Estimated by a model fitted to DFT

| Formula | Theory | Remark | Result |
|---|---|---|---|
| Pt2Si(100) (I4/mmm)/Ba2PCl(0001) (R-3m) stack | estimated r2SCAN+rVV10 | this method failed a lab check: work of separation | work of interfacial separation 0.6 J/m² |
| TmTl(110) (Pm-3m)/PbTe(110) (Fm-3m) stack | estimated r2SCAN+rVV10 | this method failed a lab check: work of separation | work of interfacial separation 1.2 J/m² |
| Mo2C(010) (Pbcn)/TiAl(001) (P4/mmm) stack | estimated r2SCAN+rVV10 | - | work of interfacial separation 5 J/m² |
| TiH2(101) (I4/mmm)/PdCoO2(0001) (R-3m) stack | estimated r2SCAN+rVV10 | - | work of interfacial separation 4.1 J/m² |
| NbGa3(101) (I4/mmm)/Nb3Pt(110) (Pm-3n) stack | estimated r2SCAN+rVV10 | - | work of interfacial separation 4.2 J/m² |
| CoAl(110) (Pm-3m)/SrN2O6(110) (Pa-3) stack | estimated r2SCAN+rVV10 | this method failed a lab check: work of separation | work of interfacial separation 0.9 J/m² |
| Pm-3m VRh3(100) on Fd-3m LaNi2(110) | estimated r2SCAN+rVV10 | - | work of interfacial separation 3.9 J/m² |
| SrF2(111) (Fm-3m)/BaSnF6(11-20) (R-3) stack | estimated r2SCAN+rVV10 | - | work of interfacial separation 0.6 J/m² |
| CaCN2(01-12) (R-3m)/KH(100) (Fm-3m) stack | estimated r2SCAN+rVV10 | - | work of interfacial separation 0.3 J/m² |
| Be(0001) on ZrO2(001) (tetragonal zirconia structure) | estimated r2SCAN+rVV10 | this method failed a lab check: a work of adhesion's change between two substrates | work of separation (WoS) 1 J/m² |
| Ti3AlC(110) (Pm-3m)/RbLuSe2(10-14) (R-3m) stack | estimated r2SCAN+rVV10 | this method failed a lab check: work of separation | work of interfacial separation 1.7 J/m² |
| R-3m RbDyO2(0001) on I4/mmm Ba2ZrS4(001) | estimated r2SCAN+rVV10 | - | work of interfacial separation 0.3 J/m² |
| P4/mmm TaRu(110) on P63/mmc Sr(0001) | estimated r2SCAN+rVV10 | - | work of interfacial separation 2.1 J/m² |
| TiN(001)/Y2Si2O7(111) interface | estimated r2SCAN+rVV10 | this method failed a lab check: a work of adhesion's change between two substrates | work of separation (WoS) 1 J/m² |
| Co(100) (Fm-3m)/Ca2Sn(100) (Pnma) stack | estimated r2SCAN+rVV10 | this method failed a lab check: work of separation | work of interfacial separation 1.8 J/m² |
| Pm-3m SrHg(110) on Cmcm Y3Ge4(001) | estimated r2SCAN+rVV10 | - | work of interfacial separation 1.5 J/m² |
| I4/mcm Ta2B(101) on Pnnm FeP2(001) | estimated r2SCAN+rVV10 | this method failed a lab check: work of separation | work of interfacial separation 4.2 J/m² |
| BaSnO3(110) (Pm-3m)/PtS(101) (P4_2/mmc) stack | estimated r2SCAN+rVV10 | - | work of interfacial separation 1.1 J/m² |
| Ta2C(01-11) (P-3m1)/LiBr(100) (Fm-3m) stack | estimated r2SCAN+rVV10 | this method failed a lab check: work of separation | work of interfacial separation 0.6 J/m² |
| BaSb2O6(10-11) (P-31m)/NaErS2(10-11) (R-3m) stack | estimated r2SCAN+rVV10 | - | work of interfacial separation 0.9 J/m² |
| Al(111) (Fm-3m)/SrTl(111) (Pm-3m) stack | estimated r2SCAN+rVV10 | - | work of interfacial separation 1.4 J/m² |
| SiTe2(0001) (P-3m1)/PtCoO2(01-12) (R-3m) stack | estimated r2SCAN+rVV10 | - | work of interfacial separation 1 J/m² |
| TiRu(110) (Pm-3m)/Mo2C(111) (Pbcn) stack | estimated r2SCAN+rVV10 | - | work of interfacial separation 4.3 J/m² |
| Y(0001)/BaO-terminated BaZrO3(001) interface | estimated r2SCAN+rVV10 | this method failed a lab check: a work of adhesion's change between two substrates | work of separation (WoS) 1.3 J/m² |